Surrogate-model predictions

When ScB2 (10-11) (P6/mmm) on an YbIn (111) (Pm-3m) substrate is calculated with estimated r2SCAN+rVV10, the W_sep is 2.51 J/m^2.